# Approximate values from a learned model (not first-principles results)

At the ML-hybrid DFT (HSE06) level, ZnBe2Se2S (space group P6_222) shows a predicted band gap of 3.56 eV.
According to ML-DFT (r2SCAN), Fe3Co4Si(102) (space group P4/mmm) has a work function of 4.68 eV.
At the ML-DFT (r2SCAN) level, Ni15BeSi24 (space group P3m1) shows a bulk modulus of 173 GPa.
According to ML-HSE06 with spin–orbit coupling, MgS0.5625Se0.4375/In0.5625Ga0.4375P on GaAs0.5P0.5(001) (remark: this method failed a lab check) has a hole barrier from the first layer into the second of -1.59 eV.
According to ML-hybrid DFT (HSE06), BaSrYTaO6 (space group P4_2/n) has a predicted band gap of 5.26 eV.
At the ML-r2SCAN+U+rVV10 level, K2HgCl4 (space group P2_1) shows a hole mass of 2.76 m_e.
At the ML-r2SCAN+U level, the (010) surface of WTiO4 (space group Cmmm) shows a work function of 4.61 eV.
At the ML-r2SCAN+rVV10 with HSE06 band edges level, monolayer SnSe2 on Al(111) (remark: this method failed a lab check) shows an electron barrier of 0.43 eV.
According to ML-DFT (r2SCAN), ZrO2 covered by crystalline Ru3PtN4, with 7 O/nm² at the interface (remark: a learned potential made the glass) has a unrelaxed work of separation of 2.83 J/m².
At the ML-DFT (r2SCAN) level, amorphous SiO2/HfO2 with an oxide layer of 75% Eu and 25% Sc (remark: a learned potential made the glass; this method failed a lab check; the HfO2 is largely crystalline) shows a threshold shift of -0.346 V.
At the ML-r2SCAN with HSE06's shift level, SiAlOxNy glass (Si:Al = 82:18, O:N = 23:77) (remark: a learned potential made the glass; this method failed a lab check) shows a predicted Tauc gap of 4.81 eV.
According to ML-r2SCAN+rVV10, a film of Pd(111) on N-terminated tungsten carbide-structured TaN(0001) (remark: this method failed a lab check) has a work of separation of 2.79 J/m².
According to ML-r2SCAN+U and HSE06, AlCrF6 (space group P-1) has a static dielectric constant of 5.07.
According to ML-DFT (r2SCAN), LaMg2Lu9 (space group R-3m) has a bulk modulus of 44.5 GPa.
According to ML-HSE06 with spin–orbit coupling, the interface of MgSe with Hg0.25Cd0.75S0.875Te0.125 on CdS0.625Se0.375(001) (remark: this method failed a lab check) has an electron barrier from the first layer into the second of -1.48 eV.
At the ML-r2SCAN+rVV10 level, the (0001) surface of Bi3InS6 (space group R3m) shows an ionization energy of 6.54 eV.